# Estimates from a network trained on simulations for known or invented materials

Calculations on the In0.1875Al0.0625Ga0.75As/Mg0.5625Zn0.4375S heterojunction (substrate: GaAs(001)) with ML-HSE06 + spin-orbit coupling (remark: this method failed a lab check) yield a CBO (Zn0.4375Mg0.5625S − In0.1875Al0.0625Ga0.75As) of 0.50 eV.

With an ML model of the study of adsorption in HSE06 (starting from r²SCAN's structures), we obtain for a Lu2Ru2Zr(021) slab [C2/c] an E_ads(O) from HSE06 of -2.65 eV.

With ML-r²SCAN+rVV10, we obtain for a PbSnS2(11-20) slab [R3m] a specific surface energy of 0.40 J/m^2.

With ML-r²SCAN+rVV10, we obtain for non-crystalline As10Se67Te23 (remark: a learned potential made the glass) a formation energy per atom (E_form) of 0.08 eV per atom.

With ML-r²SCAN+rVV10, we obtain for a neutral Te vacancy in ScBiTe3 [R3m] (Te-rich) a formation energy E_f of 1.93 eV.

Calculations on Sb on Ga's site in InGaSb2 [I-42d] with ML-HSE06 (remark: further charges may be stable) yield a donor level (+/0) above E_v of 0.57 eV.

With ML-HSE06 + spin-orbit coupling, we obtain for the AlSb0.9375As0.0625/Zn0.0625Cd0.5625Mg0.375Se heterojunction (substrate: GaSb(001)) (remark: this method failed a lab check) a VBO (AlAs0.0625Sb0.9375 − Zn0.0625Cd0.5625Mg0.375Se) of 1.44 eV.

With an ML model of a dielectric-dependent hybrid + spin-orbit coupling, we obtain for the SrZrO3/YIn0.5Sc0.5O3 heterojunction (substrate: SrZr0.75Hf0.25O3(001)) (remark: this method failed a lab check) a VBO (SrZrO3 − YSc0.5In0.5O3) of -0.54 eV.

With ML-r²SCAN with HSE06 band edges, we obtain for a nitrogen atom occupying a sulfur lattice site (N_S) in CdBeS2 [Pna2_1] (remark: further charges may be stable) an acceptor level (0/-) above E_v of 0.73 eV.

With ML-r²SCAN+rVV10 with HSE06 band edges, we obtain for AgInO2(01-12) deposited on LaN(100) a VBO (AgInO2 − LaN) of -1.27 eV.

With ML-r2SCAN, we obtain for Ga3Sb2(NO3)3F6 [C2/c] a hole effective mass m_p* of 7.0 m₀.

With ML-r2SCAN, we obtain for NaScSnO4 [P2_1/c] an estimated electronic band gap of 3.65 eV.